Machine-learning estimates, not calculations

Within ML-r2SCAN+rVV10, TmMg (100) [Pm-3m] on Ta2GaC (0001) [P63/mmc] is found to have an ideal work of separation (W_sep) of 3.39 J/m².

YRh2 (111) [Fd-3m] on Lu (0001) [P63/mmc] was studied in ML-r2SCAN+rVV10, where its ideal work of separation (W_sep) equals 3.41 J/m².

Within ML-r2SCAN+rVV10, Be(0001) on ZnWO4(010) (wolframite structure) (remark: this method failed a lab check: a work of adhesion's change between two substrates) is found to have a separation work of 1.1 J/m².

Within ML-r2SCAN+rVV10, ScPt3 (111) [Pm-3m] on Pd2Si (11-21) [P-62m] is found to have an ideal work of separation (W_sep) of 3.51 J/m².